{"compound": "Ga2PbS4", "space_group": "Pnma", "system": "Ga vacancy, in the growth that favours it most", "method": "ML-r2SCAN with HSE06 band edges", "remark": "further charges may be stable", "formation energy with Fermi level in mid gap [eV]": 0.85}
{"compound": "CdGeAs2(101) contacted by ScPt3(110)", "method": "ML-r2SCAN+rVV10 with HSE06 band edges", "remark": "this method failed a lab check", "electron barrier [eV]": 0.22}